Estimated by a model fitted to DFT

{"compound": "ferroelectric orthorhombic hafnium dioxide", "system": "lutetium atom occupying a hafnium lattice site paired with antisite oxygen on the hafnium sublattice (LuHf–OHf)", "method": "surrogate HSE06 hybrid DFT", "E_bind (energy cost of separating the pair) for EF at midgap [eV]": 0.46}
{"compound": "4H-silicon carbide", "system": "copper interstitial paired with the oxygen interstitial (Cuᵢ–Oᵢ)", "method": "estimated HSE06 hybrid DFT", "E_bind (energy cost of separating the pair) for neutral pair from neutral constituents [eV]": 0.89}